Surrogate-model predictions

| Formula | Symmetry | System | Functional | Remark | Result |
|---|---|---|---|---|---|
| diamond-cubic Ge | Fd-3m | N occupying one Ge site adjacent to Te substituting for Ge | estimated HSE06 | - | binding energy (positive if they attract) (N_Ge(-1) + Te_Ge(+2) → N_Ge–Te_Ge(+1)) 1.77 eV |
| beta-Si3N4 | - | 1NN complex of one Si atom in an interstitial position with the As_N substitutional defect | ML-HSE06 | shallow levels aren't counted | charge transition level (+3/+2) below the conduction band minimum 5.62 eV |
| alpha-quartz SiO2 | P3221 | Cu interstitial next to a single Cu interstitial | ML-predicted HSE06 | shallow levels aren't counted | transition level above valence band (+2/0) 4.11 eV |
| HfZrO4 | Pc | Hf_Zr substitution paired with an Y_Hf substitution, an ordered alloy | ML-predicted HSE06 | - | binding energy (positive if they attract) (Fermi level at the conduction band's bottom) -0.1 eV |
| hexagonal GaN | - | complex of substitutional chlorine on the nitrogen sublattice and rhenium at a gallium site | estimated HSE06 | - | binding energy for Cl_N(0) + Re_Ga(-1) → Cl_N–Re_Ga(-1) 1.42 eV |
| ZrO2 | P42/nmc | Bi_i, q = +1, tetragonal | surrogate HSE06 | - | kinetic barrier to long-range diffusion 1.4 eV |
| diamond | - | B on the C sublattice as a nearest neighbour of the Au-on-C substitution | ML-predicted HSE06 | shallow levels aren't counted | ε(0/-1) referenced to the valence band edge 2.17 eV |
| Cu2O | Pn-3m | one Cl atom in place of a host O atom directly beside substitutional N on the O site | ML-estimated HSE06 | shallow levels aren't counted | 0/-2 charge-state transition energy above the VBM 1.68 eV |
| orthorhombic Si2N2O | - | B_i in charge state +1 | surrogate r2SCAN | - | rate-limiting migration barrier 1.36 eV |
| monoclinic HfO2 | - | Na on Hf's site next to Ta on Hf's site | ML-HSE06 | - | fixed-charge binding energy for Na_Hf(-1) + Ta_Hf(+1) → Na_Hf–Ta_Hf(0) 0.4 eV |
| CuAu-I ordered InGaAs2 | P-4m2 | extra, interstitial Cl atom beside substitutional Hf on the In sublattice, an ordered alloy | surrogate HSE06 | - | charge-neutral pair binding energy 0.88 eV |
| 4H-SiC | - | Mn at an interstitial site immediately neighbouring substitutional Cl on the C site | estimated HSE06 | shallow levels aren't counted | transition level above valence band (+1/0) 2.28 eV |
| zinc-blende InP | - | substitutional Ge on the In sublattice next to Ni in place of one In atom | ML-HSE06 | - | binding energy, neutral complex from neutral partners 1.3 eV |
| h-BN | P63/mmc | As_N-O_N pair | ML-estimated HSE06 | - | binding energy when E_F lies at mid-gap 0.22 eV |
| bulk 2H-MoS2 | - | Sr at a site normally held by Mo paired with the Se-on-S substitution at nearest-neighbour distance | surrogate HSE06 | - | neutral-state association energy 0.19 eV |
| β-Ga2O3 | - | 1NN complex of one K atom in an interstitial position with Nb at a site normally held by Ga | surrogate HSE06 | - | binding energy for all-neutral constituents 0.11 eV |
| bixbyite In2O3 | - | C-on-O substitution and Ca substituting for In on neighbouring sites | surrogate HSE06 | - | pair binding energy for a Fermi level at the conduction band's bottom 1.18 eV |
| wurtzite AlN | P63mc | Ag_Al-Zr_Al pair | ML-estimated HSE06 | - | equilibrium binding energy at the conduction band's bottom 0.03 eV |
| rutile GeO2 | - | complex of Br on the O site and a F_O substitution | ML-HSE06 | - | binding energy (Fermi level at the conduction band's bottom) 0.08 eV |
| ZrN | - | Cr_N–V_N complex, rock-salt | ML-r2SCAN | - | activation energy for migration 3.84 eV |
| ZnSe | - | S_int^0, zinc-blende | ML-estimated r2SCAN | - | rate-limiting migration barrier 0.66 eV |
| diamond cubic Si | Fd-3m | Be_i defect and Cr at an interstitial site side by side | surrogate HSE06 | shallow levels aren't counted | transition level for +2/+1 relative to the VBM 0.01 eV |
| cubic ZnTe | - | C replacing a Te atom next to a Mn interstitial | ML-HSE06 | - | charge-conserving binding energy for C_Te(0) + Mn_i(+1) → C_Te–Mn_i(+1) 1.67 eV |
| rhombohedral LaAlO3 | - | nearest-neighbor pair of Zr in place of one La atom and Mn replacing an Al atom | ML-predicted HSE06 | - | fixed-charge binding energy (q = +4) -0.09 eV |
| cubic ZnS | - | complex of substitutional phosphorus on the sulfur sublattice and substitutional silicon on the sulfur sublattice | ML-estimated HSE06 | - | defect-pair binding energy for P_S(-1) + Si_S(-2) → P_S–Si_S(-3) -0.6 eV |
| zinc-blende GaAs | F-43m | Ge on Ga's site next to N on As's site | surrogate HSE06 | - | complex binding energy for total charge -1 0.27 eV |
| hafnon, HfSiO4 | - | Na on Hf's site next to interstitial Cl | ML-HSE06 | - | fixed-charge binding energy for Na_Hf(-3) + Cl_i(+1) → Na_Hf–Cl_i(-2) 2.37 eV |
| cubic Y2O3 | Ia-3 | Ge in place of one Y atom next to Ti substituting for Y | surrogate HSE06 | - | binding energy (positive if they attract) (Ge_Y(+1) + Ti_Y(+2) → Ge_Y–Ti_Y(+3)) 0.21 eV |
| α-Al2O3 | - | Co at an interstitial site next to the As-on-O substitution | ML-estimated HSE06 | shallow levels aren't counted | transition level below conduction band (0/-1) 1.06 eV |
| bulk 2H-WSe2 | - | interstitial C atom and the F interstitial on neighbouring sites | surrogate HSE06 | - | neutral-state association energy 1.9 eV |
| wurtzite BeO | P63mc | B on Be's site next to Ga on Be's site | surrogate HSE06 | shallow levels aren't counted | thermodynamic -2/-3 level above the valence band 8.41 eV |
| InGaZnO4 | P2/m | Al_Ga-B_In pair, an ordered alloy | estimated HSE06 | - | pair binding energy (Al_Ga(0) + B_In(0) → Al_Ga–B_In(0)) 0.03 eV |